Approximate values from a learned model for real and hypothetical materials (not simulated directly).

When an InAs0.0625P0.9375/ZnSe0.625Te0.375 heterostructure (substrate: InP(110)) is calculated with ML-HSE06 + SOC (remark: this method failed a lab check), the electron barrier from the first layer into the second is 0.41 eV. We ran ML-r2SCAN with HSE06 band edges on the InGaAs2 (110)/TiPdGe interface (remark: this method failed a lab check) and found that its electron barrier is -0.16 eV. When V_{Sm}× in Li2Sm2Ge3 (Cmcm, orthorhombic) (samarium-rich environment) is calculated with ML-r2SCAN, the formation energy is 3.82 eV. When Pa-3 RuSe2(100) on Pnma GeS(001) is calculated with ML-r2SCAN+rVV10 with HSE06 band edges, the valence offset (film less substrate) is -0.56 eV. We ran ML-r2SCAN+rVV10 with HSE06 band edges on Si_{Ga} in Cu2InGaTe2Se2 (C2, monoclinic) (remark: further charges may be stable) and found that its transition level above valence band (+1/0) is 1.02 eV. When Sc2TaAs3O13 (R-3m, rhombohedral) is calculated with ML-G0W0 with spin-orbit coupling, the estimated band gap is 6.16 eV. We ran ML-r2SCAN with HSE06 band edges on H_{i} in ZnO (P63mc, hexagonal) (remark: further charges may be stable) and found that its transition level above valence band (+1/0) is 2.47 eV. When Mg3ZrTa2AlN8 (R-3m, rhombohedral) is calculated with ML-r2SCAN, the estimated band gap is 0.00 eV.